# Machine-learning estimates for real and hypothetical materials (not simulated directly)

| compound | space group | theory | frequency ω of the strongest infrared-active mode [cm-1] |
|---|---|---|---|
| DyCuOSe | P4/nmm | ML-r2SCAN meta-GGA | 380 |
| monoclinic potassium digermanate | P2_1/c | ML-r2SCAN and PBEsol+U | 711 |
| trigonal Cd2In2Se4S | P-3m1 | ML-r2SCAN+rVV10 and r2SCAN | 173 |
| orthorhombic Lu2Cu2O5 | Pna2_1 | ML-r2SCAN and HSE06 | 389 |
| trigonal SrLi2Te2 | P-3m1 | ML-r2SCAN meta-GGA | 246 |
| Mg2In2O4S | P-3m1 | ML-r2SCAN+rVV10 and r2SCAN | 415 |
| Sr2PtO4 | Pbam | ML-r2SCAN meta-GGA | 410 |
| orthorhombic RaLa2O4 | Pnma | ML-r2SCAN meta-GGA | 180 |
| rhombohedral Rb6Sn3PbO9F4 | R-3c | ML-r2SCAN+rVV10 and r2SCAN | 484 |
| monoclinic ordered BeSnAs0.5P1.5 | C2 | ML-r2SCAN meta-GGA | 532 |
| monoclinic CuZnAlSe3 | Cm | ML-r2SCAN meta-GGA | 334 |
| orthorhombic ordered BaMgCdSb0.5AsP0.5 | Cmc2_1 | ML-r2SCAN+rVV10 and r2SCAN | 242 |
| hexagonal Dy3CuSiS7 | P6_3 | ML-r2SCAN+rVV10 and r2SCAN | 353 |
| monoclinic ordered Al0.5Ga0.5As0.5P0.5 | Cc | ML-r2SCAN meta-GGA | 407 |
| Ba2Ag2AsP | P-6m2 | ML-r2SCAN+rVV10 and r2SCAN | 188 |
| Mg2RuI3Br3 | R3m | ML-r2SCAN meta-GGA | 219 |